However they are worded, all statements below give machine-learned estimates of the named method's results, not calculations or measurements. Some random noise has been added.

What does ML-predicted HSE give for the binding energy of the complex (neutral defects, isolated defects minus complex) of a defect pair of substitutional Ag and a Mo interstitial in elemental silicon-I? 1.8 eV.
Method: ML-predicted r2SCAN+rVV10; property: relaxed work of separation; structure: an interface holding a sheet density of 6.9e14 S atoms per cm² between silver(111) and Ca-terminated calcium titanate (010) (remark: this method failed a lab check: a work of adhesion's change between two substrates); value: 0.7 J/m².
If you need the relaxed separation work (lower of the values for leaving the impurity on the film or on the substrate) for the potassium(110)/tungsten disilicide (001) interface after the addition of an amount of O equivalent to 2.33 ML (remark: not checked against measurements), ML-predicted r²SCAN gives about 2.0 J/m².
The short answer is that the ML-predicted HSE stepwise interstitial binding energy for the defect in diamond cubic Si (Fd$\bar{3}$m) made by adding an interstitial Al atom to a vacancy decorated with four Sb on adjacent substitutional sites (remark: all defects neutral) is 3.2 eV.
This section concerns N at a site normally held by Ge located at the germanium(110)/indium boundary (remark: an idealized interface), whose energy of segregation (dopant at the optimal interface site minus dopant in the semiconductor) in ML-predicted r²SCAN is -2.11 eV.
ML-predicted r2SCAN+rVV10 | potassium(110) on rock salt-type tantalum nitride (110) with 1.33 ML of H between them (remark: this method has passed no lab check, and failed one on pairs that react) | work of separation | 1.51 J/m²
Turning to the vacancy-centred CZn3V cluster in diamond cubic Si (remark: all defects neutral), the ML-predicted HSE cumulative binding energy amounts to 5.56 eV.
At the ML-predicted r²SCAN level, the interface segregation energy for the N interstitial at the interface between osmium (hcp) and silicon(110) (remark: an idealized interface) is -1.89 eV.
Next is the interface between silver(111) and hafnium monosilicide (111) containing 1.0e15 atoms/cm² of C (remark: not checked against measurements), where ML-predicted r²SCAN puts the relaxed work of adhesion at 0.9 J/m².
The ML-predicted HSE number for the binding energy (energy released on pairing) for neutral defects of the Ba-Ni pair (Ba_{Ge}–Ni_{Ge}) in zinc-blende Si0.5Ge0.5 (ordered arrangement of the alloy atoms) is about 1.49 eV.
In this work, the bulk-to-interface segregation energy for a single W interstitial at the junction of CuZn (relaxed from COD 9008814) and silicon(111) (remark: an idealized interface) at the ML-predicted r²SCAN level is -1.2 eV.
For the (F_{i}–Pd_{Zn}) defect complex in ZnTe (zinc telluride), the Eb (neutral pair from neutral constituents, energy released on pairing) expected from ML-predicted HSE is about 2.00 eV.
Our ML-predicted r²SCAN estimate of the interfacial work of separation for Mo-terminated dimolybdenum boride (001) coated with indium(101), with an amount of N equivalent to 1.25 ML at the boundary (remark: not checked against measurements) is 1.2 J/m².
Within ML-predicted r²SCAN, the segregation energy (dopant energy at the best interface site minus that inside the semiconductor) for Pd at an interstitial site at the Mo3Ga/silicon(111) interface (remark: an idealized interface) comes to -1.8 eV.
